Estimates, from a fitted model

For each compound: ML-estimated refractive index; ML-estimated optical dielectric constant; ML-estimated bulk modulus [GPa]; ML-estimated average atomic volume [Å³/atom]
Fe4H8S2Br4O13 1.82 3.3 30 13.03
Cs2CoF4 1.47 2.2 29 20.1
KMgI3 1.90 3.6 16 37.0
NaPH4CO2 1.55 2.4 16 11.00
H3ZnCl5 1.59 2.6 10 20.2
PrNaO2 1.91 3.6 80 15.32
Cs0.8Rb0.2CoI3 1.99 3.8 12 39.5
Sr3Ga6Si8O28 1.64 2.7 90 13.19
Mn3.9Al0.1Si4SnB2H2O18 1.72 2.9 120 10.66
Zn3NF3 1.78 3.1 120 11.45
Ba0.88Ca0.12TiO3 2.38 5.3 130 12.71
Ba3Fe2Si3O12 1.80 3.2 90 14.44
CaO3Pb 2.37 5.1 130 13.69
Cs2AgDyI6 2.01 3.9 15 43.0
monoclinic KGaS2 (C2/c) 2.02 4.0 30 25.1
Er2TeO6 1.92 3.6 160 12.83
rhombohedral HoCaPO (R-3m) 2.67 6.4 90 18.97
CaGeP2 3.10 9 55 22.4
MgGeP2 2.95 8 71 21.9
Sr0.9Ba0.1N2O6 1.59 2.5 33 13.27
RbCoPHO5 1.72 2.9 52 12.52
NAg4CdCl3 2.22 4.7 43 20.7
Sr2ZnAs2H4O10 1.71 3.0 66 11.31
Sr3InBr3F6 1.66 2.8 50 19.28